These calculated values have been blurred a little, so none is exact

Within approximate HSE, the N-Si pair (NO–SiHf) in hafnon (HfSiO4) is found to have a (0/−) level relative to the valence band maximum of 2.28 eV.